A fitted model's guesses for known or invented materials:

Crystal & Space group & Functional & Remark & Result \\
\hline
Ag(001) on Ta3N5(011) (pseudobrookite structure) & - & ML-r²SCAN+rVV10 & this method failed a lab check & reversible work per unit area to separate the interface into two free surfaces 1.02 J m-2 \\
amorphous Y65Si26Ta9 oxynitride with 50% N & - & ML-r2SCAN & a learned potential made the glass & low-frequency dielectric constant 18.6 \\
Cu16Mg7PoO32 & I-4 & ML-PBEsol & - & estimated electronic band gap 0.00 eV \\
CaFeGe$_{2}$ & No. 11 & ML-r2SCAN & - & bulk modulus K 68 GPa \\
CuAlO3 & R-3c & ML-HSE06 & - & estimated electronic band gap 2.27 eV \\
FeRh (110)/CaGa$_{4}$O$_{7}$ (100) contact & - & ML-r²SCAN+rVV10 with HSE06 band edges & this method failed a lab check & Schottky barrier height for electrons 1.43 eV \\
crystalline NbAlN$_{2}$–HfO$_{2}$ interface, with 7 O/nm² at the interface & - & ML-r2SCAN & a learned potential made the glass; this method failed a lab check & effective work function 4.60 eV \\
Ti24Cd2B13 & Imma & ML-r2SCAN & - & estimated electronic band gap 0.00 eV \\